Machine-learning estimates, not calculations

InSe(0001) [P-6m2] on a cubic GeTe(110) substrate was studied in ML-estimated r²SCAN+rVV10, where its work of separation equals 0.25 J m-2.
Within ML-estimated r²SCAN+rVV10, TmMg(100) on an AuZn(111) substrate is found to have a work of separation of 3.41 J m-2.
Within ML-estimated r²SCAN+rVV10, the MgTiO₃(0001)–Ce(111) interface (remark: this method failed a lab check: a work of adhesion's change between two substrates) is found to have a work of separation of 1.7 J m-2.
PdHg(111) on a CuRhO₂(01-12) substrate was studied in ML-estimated r²SCAN+rVV10 (remark: this method failed a lab check: work of separation), where its work of separation equals 1.56 J m-2.
TaSe₃(10-2) on a NbB(010) substrate was studied in ML-estimated r²SCAN+rVV10, where its work of separation equals 2.59 J m-2.
Within ML-estimated r²SCAN+rVV10, Hf₅Te₄(110) on a Ga(100) substrate is found to have a work of separation of 1.16 J m-2.
HfO₂(011) [Pbca] on a Rb₂PtC₂(10-10) substrate was studied in ML-estimated r²SCAN+rVV10, where its work of separation equals 0.86 J m-2.
Within ML-estimated r²SCAN+rVV10, KYS₂(0001) on an InN(0001)A substrate is found to have a work of separation of 0.36 J m-2.
I4/mmm TiGa3(112) on Fm-3m RbI(100) was studied in ML-estimated r²SCAN+rVV10 (remark: this method failed a lab check: work of separation), where its work of separation equals 0.5 J m-2.
Within ML-estimated r²SCAN+rVV10, Zr₂Ni(110) on a Cu₂O(111) substrate (remark: this method failed a lab check: work of separation) is found to have a work of separation of 4.02 J m-2.
Within ML-estimated r²SCAN+rVV10, Ho(0001) on a Hf₃AlN(001) substrate is found to have a work of separation of 2.85 J m-2.
Cmcm Hf3AlN(001) on F-43m SiC(110) was studied in ML-estimated r²SCAN+rVV10 (remark: this method failed a lab check: work of separation), where its work of separation equals 3.5 J m-2.
Within ML-estimated r²SCAN+rVV10, Pd₁₆S₇(110) on a CuInTe₂(110) substrate (remark: this method failed a lab check: work of separation) is found to have a work of separation of 1.53 J m-2.
Pmmn Cu3Al(001) on P-3m1 La2O2Se(01-11) was studied in ML-estimated r²SCAN+rVV10 (remark: this method failed a lab check: work of separation), where its work of separation equals 0.93 J m-2.
Within ML-estimated r²SCAN+rVV10, Sr₂Ta₂O₇(010) on a ThOTe(001) substrate is found to have a work of separation of 0.27 J m-2.
SnSe(111) [Cmcm] on a Ca₂SnO₄(010) substrate was studied in ML-estimated r²SCAN+rVV10, where its work of separation equals 1.1 J m-2.